Estimates, from a fitted model

For each compound: ML-estimated work function φ [electron volts]; ML-estimated bulk modulus [gigapascals]; ML-estimated formation enthalpy [eV/atom]; ML-estimated rigidity modulus [GPa]
LaZn0.8B5.29, 3.05, 160, -0.50, 122
MnIS$_3$, 5.01, 20, -0.43, 11.9
K$_{0.2}$Te$_{0.8}$, 4.46, 16, -0.35, 8.0
Ce$_{0.83}$Nd$_{0.17}$B$_6$, 2.54, 170, -0.54, 116
LiYbBF$_6$, 4.42, 44, -3.5, 22.9
Hf$_{0.17}$Zr$_{0.83}$B$_2$, 4.16, 240, -1.1, 235
W$_2$C$_{0.98}$Os$_{0.02}$, 4.31, 370, -0.04, 170
BaFe1.89Co0.11As2, 3.19, 69, -0.62, 39.6
CuBaSeCl, 4.73, 45, -1.7, 22.2
TlBi$_{0.2}$Sb$_{0.8}$Te$_2$, 4.77, 35, -0.23, 19.2
Tb$_{0.54}$Sr$_{0.46}$B$_6$, 3.05, 170, -0.43, 144
CsFe$_2$P$_2$, 1.55, 48, -0.57, 35.6
Al$_6$Gd, 3.96, 74, -0.28, 43.3
La$_{3.8}$Y$_{0.2}$Ge$_3$, 3.20, 59, -0.9, 29.3
Ta2GeTe4 (P21/c), 4.47, 49, -0.48, 27.9
Ce0.4Sm0.6B6.2 (Pm-3m), 2.69, 180, -0.52, 117